{"compound": "tetragonal SrYIn8Ga4", "space_group": "#139", "method": "ML-r²SCAN", "interband ε_2 at 3 eV": 12.4}
{"compound": "Zr2PtAg", "space_group": "Amm2", "method": "ML-r²SCAN", "C_abs/V of a small sphere in water (400–700 nm) [μm²/μm³]": 18.1}
{"compound": "tetragonal Ti6Bi24Mo2P3Rh6", "space_group": "#82", "method": "ML-r²SCAN", "electronic DOS at the Fermi energy [per eV per atom]": 0.385}
{"compound": "orthorhombic CP2O7", "space_group": "#58", "method": "ML-r²SCAN", "electron density-of-states effective mass [m0]": 1.51}
{"compound": "orthorhombic HfGe", "space_group": "#71", "method": "ML-r²SCAN", "reflectance at the dip [%]": 45.1}
{"compound": "Ru6SnSe2", "space_group": "I4mm", "method": "ML-r²SCAN", "Pugh's ratio B/G": 1.81}
{"compound": "triclinic C7H5IO5Sr", "space_group": "#2", "method": "ML-r2SCAN+rVV10", "Poisson ratio": 0.317}
{"compound": "orthorhombic NaCaAg2Bi3S7", "space_group": "#57", "method": "ML-HSE", "optical anisotropy Δn": 0.235}